HfMgY2O6 (space group Ibca) by ML-HSE06 => static dielectric constant 14.4
YIn3O6 (space group C222) by ML-r2SCAN => static dielectric constant 12.6
CrFe3Zn2O8 (space group R-3m) by ML-r2SCAN+U, with HSE06's ε∞ => static dielectric constant 13.5
Ni19Pd2PtO23 (space group P-1) by ML-r2SCAN+U, with HSE06's ε∞ => static dielectric constant 11.2